Approximate values: calculated results with some random noise added.

Using approximate DFT-r2SCAN, we find that the transfer energy from bulk Ge to bulk GaAs for the Cu interstitial at the interface between GaAs and the Ge(110) substrate (1.46×10¹⁴ atoms/cm²) (remark: another sort of site lies lower) is about 0.22 eV.
Here the partitioning energy (bulk AlN minus bulk GaN) for Sb incorporated on the N sublattice at the AlN-on-GaN(0001) interface (2.85×10¹⁴ atoms/cm²) is given by approximate DFT-HSE06 as about 1.8 eV.
This section concerns substitutional P on Ge or Si sites at the Ge/Si(001) interface (1.69×10¹⁴ atoms/cm²), whose transfer energy from bulk Si to bulk Ge in approximate DFT-r2SCAN is about 0.38 eV.
For a system consisting of substitutional Pb on Ge or Si sites at the Si<sub>0.75</sub>Ge<sub>0.25</sub>/Si(001) interface (1.69×10¹⁴ atoms/cm²) (remark: the alloy is an ordered stand-in), the approximate DFT-HSE06 transfer energy from bulk Si to bulk Si<sub>0.75</sub>Ge<sub>0.25</sub> is 0.01 eV.
The transfer energy from bulk Si to bulk Si<sub>0.75</sub>Ge<sub>0.25</sub> that approximate DFT-r2SCAN assigns to the Cu interstitial at the interface between Si<sub>0.75</sub>Ge<sub>0.25</sub> and the Si(110) substrate (1.19×10¹⁴ atoms/cm²) (remark: the alloy is an ordered stand-in) is 0.17 eV.
Evaluating the transfer energy from bulk Si to bulk Si<sub>0.5</sub>Ge<sub>0.5</sub> for substitutional Ga on Ge or Si sites at the Si<sub>0.5</sub>Ge<sub>0.5</sub>/Si(001) interface (1.69×10¹⁴ atoms/cm²) (remark: the alloy is an ordered stand-in) with approximate DFT-HSE06 gives -0.4 eV.
We consider Mg in place of Ge or Si at the interface of Ge on Si0.25Ge0.75(001) (1.59×10¹⁴ per cm²) (remark: the alloy is an ordered stand-in), for which the approximate DFT-HSE06 partitioning energy (bulk Ge minus bulk Si<sub>0.25</sub>Ge<sub>0.75</sub>) is -0.25 eV.
For the transfer energy from bulk Si to bulk Ge for interstitial F at the Ge/Si(110) interface (1.59×10¹⁴ atoms/cm²), the approximate DFT-r2SCAN value is about -0.03 eV.
Evaluating the partitioning energy (bulk In<sub>0.25</sub>Ga<sub>0.75</sub>As minus bulk GaAs) for Te incorporated on the As sublattice at the In<sub>0.25</sub>Ga<sub>0.75</sub>As-on-GaAs(001) interface (1.56×10¹⁴ atoms/cm²) with approximate DFT-HSE06 gives about -0.07 eV.
Within approximate DFT-HSE06, the partitioning energy (bulk In<sub>0.25</sub>Ga<sub>0.75</sub>N minus bulk GaN) for Se in place of N at the interface of In0.25Ga0.75N on GaN(0001) (2.85×10¹⁴ per cm²) comes to about -0.46 eV.
In this work, the transfer energy from bulk Ge to bulk Si<sub>0.5</sub>Ge<sub>0.5</sub> for Al in place of Ge or Si at the interface of Si0.5Ge0.5 on Ge(001) (1.55×10¹⁴ per cm²) (remark: the alloy is an ordered stand-in) at the approximate DFT-r2SCAN level is 0.25 eV.
For the transfer energy from bulk Si to bulk Si<sub>0.5</sub>Ge<sub>0.5</sub> of substitutional Pb on Ge or Si sites at the Si<sub>0.5</sub>Ge<sub>0.5</sub>/Si(110) interface (1.19×10¹⁴ atoms/cm²) (remark: the alloy is an ordered stand-in), approximate DFT-HSE06 yields -0.02 eV.
Property: partitioning energy (bulk In<sub>0.5</sub>Al<sub>0.5</sub>As minus bulk InP); system: Zn in place of Al or In at the interface of In0.5Al0.5As on InP(001) (1.43×10¹⁴ per cm²); approximate DFT-HSE06 value: -0.15 eV.
For the transfer energy from bulk Si to bulk Si<sub>0.5</sub>Ge<sub>0.5</sub> for Al in place of Ge or Si at the interface of Si0.5Ge0.5 on Si(001) (1.69×10¹⁴ per cm²) (remark: the alloy is an ordered stand-in), the approximate DFT-r2SCAN value is about -0.43 eV.
The approximate DFT-HSE06 number for the partitioning energy (bulk Al<sub>0.25</sub>Ga<sub>0.75</sub>As minus bulk GaAs) of O incorporated on the As sublattice at the Al<sub>0.25</sub>Ga<sub>0.75</sub>As-on-GaAs(001) interface (1.56×10¹⁴ atoms/cm²) is -0.51 eV.
